Machine-learning estimates, not calculations

estimated r2SCAN+rVV10 run on Fm-3m Pb(100) on Fm-3m HfN(100) finished: ideal work of separation (W_sep) = 1.3 J m⁻²